Surrogate-model predictions for materials that may not exist (not calculations)

When Mn₃Zr₉Pu₂Rb₆O₆F₄₁ [Cmm2, orthorhombic] is calculated with ML-r2SCAN+U, the vibrational Helmholtz free energy at 298 K is 5 meV per atom.